Machine-learning estimates, not calculations

Fm-3m SrF2(111) with a R-3m Sb2Te3(0001) overlayer / ML-estimated r²SCAN+rVV10 / work of separation: 0.28 J/m²